Estimates, from a fitted model

# ML-estimated thermal conductivity [W/(m K)]; ML-estimated formation enthalpy [eV/atom]; ML-estimated Young's modulus [GPa]; ML-estimated bulk modulus [gigapascals]
Zn0.39Cd0.61Te: 2.4, -0.53, 46, 44
CoN0.04As0.96: 10, -0.29, 200, 160
monoclinic K4Sn3F10 (C2/c): 1.1, -2.68, 30, 21
K5Sm2PS8: 1.0, -1.64, 34, 28
CdRe3SnAs9: 3.0, -0.14, 160, 110
Al0.8B0.2N: 13, -1.50, 340, 220
As0.9P0.1: 3.7, 0.00, 63, 38
orthorhombic TbLu0.95Gd0.05O3 (Pnma): 2.2, -3.87, 200, 170
MnP0.8F0.2S3: 2.2, -0.74, 45, 36
CuSb3: 3.6, 0.00, 64, 54
Li2InLuF8: 2.3, -3.45, 80, 75
Mg2SnSb2 (P-3m1): 2.1, -0.32, 55, 40
CuBiCl2O: 0.79, -1.02, 54, 51
ordered Sr2.5Ca0.5BeSnP4: 1.4, -0.93, 80, 54
Nb2PtS6: 14, -0.90, 70, 52
RbS2Bi0.1Al0.9: 0.9, -1.46, 30, 24
CdAg2SnSe4: 0.8, -0.38, 36, 45
SrFe4P12: 9, -0.53, 270, 150
Cd0.23Zn0.77Te: 3.4, -0.56, 55, 47
K2NaSn2P5S16: 0.8, -0.63, 28, 20
SmNiSb3: 11, -0.67, 100, 90
YbFeY5O10: 3.2, -3.62, 170, 150
CePtAl2: 14, -0.98, 120, 100
NaTiGe: 3.8, -0.41, 76, 51